Surrogate-model predictions

Task: estimate the ML-estimated r2SCAN+rVV10 result for AlO2H(100) (Pnma) on ThSe2(101) (Pnma).
Answer: interfacial work of separation 0.57 J/m2

Task: estimate the ML-estimated r2SCAN+rVV10 result for Cu(110) (Fm-3m) on HfMo2(111) (Fd-3m).
Answer: interfacial work of separation 3.89 J/m2

Q: What does ML-estimated r2SCAN+rVV10 give for PtCoO2(0001) (R-3m) on GaAs(100) (F-43m) (remark: this method failed a lab check: work of separation)?
A: The interfacial work of separation is 4.09 J/m2.

Q: What does ML-estimated r2SCAN+rVV10 give for the CuAu(101)–BaF2(111) interface (remark: this method failed a lab check: a work of adhesion's change between two substrates)?
A: The interfacial work of separation is 0.47 J/m2.

Task: estimate the ML-estimated r2SCAN+rVV10 result for Ba3SiO5(001) (I4/mcm) on Ag2BaSnSe4(001) (I222).
Answer: interfacial work of separation 0.92 J/m2

Task: estimate the ML-estimated r2SCAN+rVV10 result for TiN(100) (Fm-3m) on Cu6Sn5(001) (C2/c).
Answer: interfacial work of separation 1.17 J/m2

Q: What does ML-estimated r2SCAN+rVV10 give for NbP(001) (I4_1md) on Ge(111) (Fd-3m) (remark: this method failed a lab check: work of separation)?
A: The interfacial work of separation is 2.98 J/m2.

Task: estimate the ML-estimated r2SCAN+rVV10 result for AgAlS2(110) (I-42d) on RbTmS2(10-11) (R-3m).
Answer: interfacial work of separation 0.63 J/m2